{"formula": "Nb5N6 (0001)/K2O (111) contact", "xc": "ML-r2SCAN+rVV10 with HSE06 band edges", "remark": "this method failed a lab check", "Schottky barrier height for electrons [eV]": 0.34}
{"formula": "BaAl2TeO6", "sg": "P-1", "xc": "ML-DD-r2SCANH with spin-orbit coupling", "estimated electronic band gap [eV]": 5.76}
{"formula": "Mg2La", "sg": "P-1, No. 2", "xc": "ML-DFT (PBEsol)", "heat of formation [eV/atom]": -0.06}
{"formula": "Ir7Fe7V6", "sg": "P-3m1, No. 164", "xc": "ML-DFT (r2SCAN)", "estimated electronic band gap [eV]": 0.00}
{"formula": "K3BSb2", "sg": "C2/c, No. 15", "case": "interstitial potassium, defect formation energy minimized over growth conditions", "xc": "ML-r2SCAN+rVV10 with HSE06 band edges", "remark": "further charges may be stable", "midgap formation energy [eV]": 0.79}
{"formula": "Ir2Ni3", "sg": "P4/nmm, No. 129", "case": "(001) surface", "xc": "ML-DFT (r2SCAN)", "r²SCAN ΔE_ads(N) [eV]": -0.49}
{"formula": "AgV2TiF8", "sg": "C2/m, No. 12", "xc": "ML-hybrid DFT (HSE06)", "optical dielectric constant": 3.11}
{"formula": "ZrIr3/6H-SiC (000-1)", "xc": "ML-r2SCAN with HSE06 band edges", "remark": "this method failed a lab check", "Schottky barrier height for electrons [eV]": 1.07}
{"formula": "Sc5Pb3 on Si(111), with segregated N", "xc": "ML-r2SCAN with HSE06 band edges", "remark": "this method failed a lab check", "Schottky barrier height for electrons [eV]": 0.28}
{"formula": "rhombohedral Ga2O3 (10-11) covered by Sr3GeO (010)", "xc": "ML-r2SCAN+rVV10 with HSE06 band edges", "valence band offset of Sr3GeO with respect to Ga2O3 [eV]": 4.50}
{"formula": "Ti3MnS6", "sg": "Immm, No. 71", "xc": "ML-hybrid DFT (HSE06)", "estimated electronic band gap [eV]": 0.00}
{"formula": "Sb20H30N2F6P2", "sg": "P-1, No. 2", "xc": "ML-r2SCAN+rVV10", "mh* [m_0]": 1.07}